Compound, Method, Remark, CBO (β-In0.25Ga1.75O3 relative to β-AlIn0.25Ga0.75O3) [eV]
β-AlIn0.25Ga0.75O3/β-In0.25Ga1.75O3 on β-Al0.5Ga1.5O3(−201), an ML model of a dielectric-dependent hybrid + spin-orbit coupling, this method failed a lab check, -0.68